# Output of a DFT surrogate for materials that may not exist (not first-principles results)

When the interface between Sn(100) and WSi-terminated W5Si3-structured W5Si3(110) is calculated with ML-r2SCAN+rVV10 (remark: this method failed a lab check), the interfacial cleavage energy is 2.6 J/m².

We ran ML-r2SCAN+rVV10 on the interface between Ca(111) and SrO-terminated cubic perovskite-structured SrTiO3(001) (remark: this method failed a lab check) and found that its interfacial cleavage energy is 1.2 J/m².